A machine-learned model estimated all of the following values to approximate the stated functional; they are not calculations or measurements. Some random noise has been added.

The table lists the ML-estimated HSE06 binding energy (positive if they attract) (between neutral defects) for Cl on Si's site next to interstitial C in diamond cubic Si (Fd-3m) as 2.5 eV.
ML-estimated r²SCAN puts the segregation energy for interstitial Zn at the buried interface of a-Ti0.8B0.2O1.63N0.18-covered SiGe(001) (remark: an idealized interface; a learned potential made the glass) at -2.0 eV.
Method: ML-estimated HSE06; property: binding energy of the complex (neutral defects, isolated defects minus complex); structure: the (In_Ge + Wᵢ) complex in tetragonal germanium dioxide; value: 4.2 eV.
In the case of Pd(001) on fluorite-type PbF2(111) with B at 8.9 atoms per nm² where the two meet (remark: this method failed a lab check: a work of adhesion's change between two substrates), the relaxed work of separation from ML-estimated r²SCAN+rVV10 is 0.6 J m⁻².
Method: ML-estimated HSE06; property: binding energy of the complex (energy cost of separating the pair) for neutral pair from neutral constituents; structure: the Cl_N–Moᵢ center in AlN; value: 0.35 eV.
Checked the ML-estimated HSE06 binding energy Eb (positive if bound) for neutral pair from neutral constituents for the Mo_{i}–H_{i} complex in zinc-blende GaP and got 1.91 eV.
Q: What is the ML-estimated r²SCAN segregation energy (minimum dopant energy over interface sites minus its energy within the semiconductor) for the Sc_i defect at the interface of IrO2 on Si(110) (remark: an idealized interface)? A: -3.5 eV.
Within ML-estimated r²SCAN, the dopant segregation energy (best interface site relative to the semiconductor interior, negative if the interface is preferred) for a single Zr interstitial at the boundary between Si(110) and a film of WB (remark: an idealized interface) comes to about -3.62 eV.
Using ML-estimated HSE06, we find that the cluster binding energy (isolated neutral vacancy and dopants minus the neutral cluster) for a single BeN3V defect in diamond cubic Si (Fd-3m) is 9.0 eV.
Checked the ML-estimated HSE06 binding energy (positive if bound) for neutral defects for the (Mg_Si + Au_i) complex in zinc-blende SiGe (F-43m, atomically ordered alloy) and got 1.28 eV.
The ML-estimated r²SCAN+rVV10 result for the interfacial work of separation (both surfaces relaxed, impurity retained by the one that binds it more strongly) of Co(0001) deposited over F at a coverage of 1/2 ML on sinoite-type Si2N2O(110) (remark: this method failed its lab check) is 1.1 J m⁻².
Our ML-estimated r²SCAN estimate of the bulk-to-interface transfer energy (dopant energy at the best interface site minus that in the semiconductor) for Mg occupying one Si site at the SiGe(110) face beneath a layer of PtSi (remark: an idealized interface) is about -2.67 eV.
